Estimates, from a fitted model

Columns: ML-estimated average volume per atom [Å³]; ML-estimated incompressibility [gigapascals]; ML-estimated coefficient of linear thermal expansion [10⁻⁶/K]
MnYb₂S₄ 23.3 70 7.7
BiClAg8 19.22 71 23.9
ZnCaB₆H₁₂O₁₇ 8.85 39.6 21.4
Nd4Ta2Cu3Te14 28.2 44.2 13.3
V₄NdKO₁₂ 14.80 64 9.0
InGaMgTe₄ 32.8 28.3 9.1
Ta₄As₃ 18.03 139 8.2
K₂EuPMoO₈ 16.09 48.5 13.6
Ga₉Fe₂Sr 17.55 80 15.6
Sm₆CuTe₂O₁₆ 13.39 140 8.3
NaErPO4Cl 14.26 70 15.4
Mn₂LaAs₂ 20.9 63 16.8
Eu₂Zn₃Se₃PbO₁₂ 14.81 67 11.2
Te₂AgCl 28.3 28.3 21.3
B₃Br 13.37 64 13.2
NaSb₂H₄RuO₉ 10.09 79 15.4